Properties predicted by machine learning for possibly hypothetical materials

We ran ML-hybrid DFT (HSE06) on La36Mo5O66(SO6) (P-1) and found that its predicted VBM–CBM gap is 3.84 eV.